Machine-learning estimates, not calculations

estimated r2SCAN+rVV10 run on Cu3Au(110) [Pm-3m] covered by LaZn(110) [Pm-3m] finished: work per unit area to separate the interface into two free surfaces = 2.9 J m-2
estimated r2SCAN+rVV10 run on potassium chloride (100) [Fm-3m] covered by potassium antimonide (0001) [P63/mmc] finished: work per unit area to separate the interface into two free surfaces = 0.2 J m-2
estimated r2SCAN+rVV10 run on diplatinum silicide (101) [I4/mmm] covered by NdMg2(111) [Fd-3m] finished: work per unit area to separate the interface into two free surfaces = 3.2 J m-2
estimated r2SCAN+rVV10 run on neodymium aluminate (01-12) [R-3c] covered by copper(111) [Fm-3m] (remark: this method failed a lab check: work of separation) finished: work per unit area to separate the interface into two free surfaces = 1.1 J m-2